At the ML-r2SCAN+rVV10 level, amorphous Ca38As40S9Te13 (remark: a learned potential made the glass) shows a ΔE_form of -0.92 eV/atom.
At the ML-r2SCAN+rVV10 level, amorphous Zr78Y22 oxynitride with 20% N (remark: a learned potential made the glass) shows a ΔE_form of -3.28 eV/atom.
At the ML-r2SCAN level, amorphous nickel-aluminum-tantalum (79 at.% Ni, 19 at.% Al and 2 at.% Ta) (remark: a learned potential made the glass) shows a ΔE_form of -0.19 eV/atom.
At the ML-r2SCAN+rVV10 level, amorphous titanium-arsenic (66 at.% Ti and 34 at.% As) (remark: a learned potential made the glass) shows a ΔE_form of -0.76 eV/atom.